These calculated values have been blurred a little, so none is exact.

For In0.875Al0.125As0.8125Sb0.1875/Al0.6875Ga0.3125As0.25Sb0.75, coherently strained to (001)-oriented GaSb, the VBM of In0.875Al0.125As0.8125Sb0.1875 relative to Al0.6875Ga0.3125As0.25Sb0.75 at the approximate HSE06 with spin–orbit coupling level of theory is -0.3 eV.
The (2+/+) defect level above the top of the valence band that approximate DFT (r2SCAN) assigns to N_{O}-Sc_{Mg} in magnesium oxide (MgO) is -0.1 eV.
For a Rh2Ge/diamond(001) Schottky contact (remark: this method failed its lab check), we find the approximate r2SCAN with HSE06 band edges hole Schottky barrier to be 0.65 eV.
Result for SnS on Bi2Te2S (remark: this method failed a lab check: barrier for holes), approximate r2SCAN+rVV10 with HSE06 band edges level, VBM of Bi2Te2S relative to SnS: about -0.57 eV.
Method: approximate hybrid DFT (HSE06); property: partition energy in Al0.25Ga0.75As relative to GaAs; structure: the Mg-on-Al or Mg-on-Ga substitutional defect at the interface of Al0.25Ga0.75As on (001) GaAs (1.56×10¹⁴ per cm²); value: about 0.03 eV.
Note that the approximate r2SCAN+rVV10 with HSE06 band edges CBM of AlN relative to SiGe for P63mc AlN(11-20) on F-43m SiGe(110) is 1.4 eV.
At the approximate r2SCAN+rVV10 with HSE06 band edges level, the CBM of SnSe relative to BiTeI for SnSe on BiTeI (remark: unreliable, as it has next to no gap) is 1.23 eV.
Entry for diffusion of interstitial manganese in polar orthorhombic HfO2 (neutral charge state, unpaired electrons: 1) (remark: If the spin changes on the way, to 3 unpaired electrons, the barrier in r2SCAN could be as low as 1.61 eV; If the spin changes on the way, to 3 unpaired electrons, the barrier in HSE06 could be as low as 1.47 eV): approximate hybrid DFT (HSE06) E_m along [0 0 1] = 1.79 eV.
In the approximate PBE0 description of N on O's site next to a vacancy of Sc in cubic Sc2O3 (Ia-3), the (2+/+) defect level above the top of the valence band is 2.55 eV.
Within approximate PBE0, the association energy (isolated defects minus complex) for S_{O}^•••••• + F_{i}^× -> (S_{O}-F_{i})^•••••• for S_{O}-F_{i} in monoclinic HfO2 (P2_1/c, no. 14) (remark: S_O–F_i(+6) can rearrange into a lower defect; S_O–F_i(+6) may not be converged; S_O–F_i can rearrange into a lower defect; the host may rearrange around S_O(+6); S_O(+6) may not be converged; the host may rearrange around F_i(0); F_i can rearrange into a lower defect) comes to 2.04 eV.
With approximate hybrid DFT (HSE06), the association energy (isolated defects minus complex) for neutral pair from neutral constituents for Al_{Si}-Fe_{i} in Si is about 1.58 eV.
Property: metastable (4+/3+) defect level below the bottom of the conduction band; system: Fe on Ga's site next to S on O's site in β-Ga2O3 (C2/m) (remark: Fe_Ga–S_O(+4) may not be converged); approximate hybrid DFT (HSE06) value: about 2.36 eV.
The work of interfacial separation per unit area for Co(0001) on Al2SiO5(001) (andalusite structure) (remark: this method failed a lab check: a work of adhesion's change between two substrates), according to approximate r2SCAN+rVV10, is 0.56 J m⁻².
With the approximate r2SCAN+rVV10 with HSE06 band edges functional, the CBM of AgAlS2 relative to GeS for I-42d AgAlS2(103) on Pnma GeS(001) works out to about 0.15 eV.
Q: What is the approximate r2SCAN with HSE06 band edges hole Schottky barrier for an Ir3Sr gate on HfO2 (remark: a learned potential made the glass; doubtful)? A: 4.5 eV.
[approximate DFT (r2SCAN)] The vacancy formation energy E_f for W migration by the vacancy mechanism in Rh (Fm-3m, fcc, on Rh's site, paired with a vacancy of Rh) is 1.7 eV.
